Estimates, from a fitted model

Columns: ML-estimated Poisson's ratio σ; ML-estimated volume per atom [Å³ per atom]; ML-estimated highest phonon frequency [cm⁻¹]; ML-estimated melting point [kelvins]; ML-estimated modulus of compression [GPa]
MnP3RuO11 0.22, 12.34, 1212, 1100, 55
La2V0.167Ni1.503Cd 0.33, 23.7, 213, 990, 55
Fm-3m Nb0.92Mn0.08C0.94 0.22, 11.20, 632, 3200, 286
Hf3AlCN 0.22, 14.57, 629, 2700, 192
ZrC0.6N0.4 (#225) 0.20, 12.51, 577, 3400, 240
C2221 La0.08Ho2.92NbO7 0.26, 13.24, 864, 2300, 138
Cs0.05K0.95Cl 0.28, 31.9, 153, 1000, 17.8
W0.98Ti0.02C1.007 0.20, 10.39, 683, 3300, 396
CeTaMn 0.32, 20.4, 277, 1400, 84
TbLiGe2 0.24, 19.33, 328, 1400, 68
La8Mn2FeN8 0.30, 17.87, 557, 1700, 104
Mn2Ga4SbCl19 0.28, 28.1, 418, 500, 13.9
AsScV 0.24, 16.92, 311, 2100, 106
Hf1.69Zr0.31Si 0.22, 18.67, 366, 2600, 141
Yb0.4Tb0.6O0.96 0.25, 14.64, 398, 2500, 135
MoNbS 0.31, 15.94, 401, 2000, 177
FSn3 0.35, 23.7, 200, 570, 46.1
HoWSi2 0.25, 17.13, 428, 2100, 151
CaDy2Al2O7 (#139) 0.24, 10.88, 759, 2100, 184
Mn0.06Ti0.94O2 0.30, 10.73, 826, 2000, 208
Bi0.7In1.3O3 0.29, 13.91, 706, 1600, 116
Hf2In3F17 0.27, 14.09, 670, 1200, 51
Pd0.96Nb0.04 0.38, 14.90, 220, 1700, 193
S0.97O0.03N (#14) 0.31, 17.35, 1276, 340, 9.6
Ba0.42Ru4Sb8.59Sn3.41 0.27, 23.1, 233, 1300, 101
Sc6C5 0.25, 13.05, 707, 2300, 140
Ba0.92Ni4Sb9.71Sn2.29 0.27, 23.6, 220, 1100, 77
Sr0.6Mg0.4 (#194) 0.27, 40.7, 183, 860, 18.8
Co2S3 0.25, 14.78, 403, 1300, 104
BaAl2H14N2 0.23, 10.39, 2375, 580, 20.9
CsLi3Co3F13 0.27, 12.82, 649, 870, 33.7
Cs2NaH6N3 (#84) 0.29, 14.92, 2800, 520, 17.0